| Crystal | Functional | Remark | Effective work function [eV] |
|---|---|---|---|
| Ca3Pt on amorphous HfO2 | ML-r2SCAN | a learned potential made the glass; this method failed a lab check | 3.26 |
| crystalline VN electrode on amorphous Al2O3 | ML-r2SCAN | a learned potential made the glass; this method failed a lab check | 3.96 |
| crystalline NbAlC2 electrode on amorphous Al2O3, interfacial oxygen 2 nm⁻² | ML-r2SCAN | a learned potential made the glass; this method failed a lab check | 3.67 |
| Ir3Mg on amorphous HfSiO4 | ML-r2SCAN | a learned potential made the glass; this method failed a lab check | 4.13 |